ML-r²SCAN+U predicts that SrCu3Cr2Sb2O12 [Pn-3] has a hole mass of 4.9 m_e.
an ML model of a dielectric-dependent hybrid with spin–orbit coupling predicts that the β-(AlxGa1−x)2O3 (x = 0.375)/β-Al0.25In0.25Ga1.5O3 interface, strained to β-Al1.5Ga0.5O3 (−201) (remark: this method failed a lab check) has a hole barrier from the first layer into the second of -0.31 eV.
ML-r²SCAN+U gives Al1 As1 O6 Sc2 [R3] a bulk modulus of 158 GPa.
ML-r²SCAN+rVV10 predicts that the cubic LaNi2(111)/orthorhombic AlGaN2(100) [wurtzite (11-20)] interface (remark: this method failed a lab check) has a work of separation of 2.40 J/m².